Estimates from a network trained on simulations for known or invented materials (not first-principles results)

Formula  Symmetry  Functional  Estimated electronic band gap [eV]
Sc₅Hf₅Si₆  Amm2, No. 38  ML-r2SCAN+rVV10  0.00
Zr₇Sn₆  R3̄m, No. 166  ML-r²SCAN  0.00